Predictions of a model fitted to DFT for real and hypothetical materials:

ML-DFT (r2SCAN) run on hexagonal Al3Pd2NiTa3 (P-62m) finished: optical absorption per unit volume of a small spherical particle in water between 700 and 1350 nm = 3.86 μm²/μm³